Output of a DFT surrogate for materials that may not exist:

[ML-DFT-r2SCAN] In4GeS8 in F-43m: hole effective mass = 1.40 m₀
[ML-DFT-r2SCAN] TlAu(IO3)4 in C2: hole effective mass = 6.7 m₀
[ML-DFT-r2SCAN] KAgPbF6 in P312: hole effective mass = 32.3 m₀
[ML-r2SCAN+rVV10] NH4PS2F2 in Pnma: hole effective mass = 2.62 m₀